Estimates, from a fitted model

For each compound: ML-estimated thermal conductivity [W/(m K)]; ML-estimated melting point [K]
Rb3Mg2Br3Cl4 0.94, 820
TiH₅Si₆Br₂ 3.35, 710
BiGeTe₃ 0.71, 840
GaKTe₂ 1.27, 1000
Bi₂Rb₃I₆Cl₃ 0.236, 800
hexagonal B₀.₉₂C₀.₀₈N [P6₃/mmc] 52, 1400
Sn₂Re₂Cr₂Te₁₁ 1.47, 1000
Bi0.06Sc1.94O3 9.2, 2500
Cs2BaO2 0.98, 1100
RbLi3Se2 2.34, 1200
TlCs₄P₅S₁₄ 0.60, 750
Sc₀.₉₈Yb₀.₀₂BO₃ 20.5, 1900
CoCrAs₃ 4.74, 1200
SbCuSeCl2 0.89, 670
Be₂YbSb₂ 5.1, 1500
MgSr₂As₂ 1.47, 1500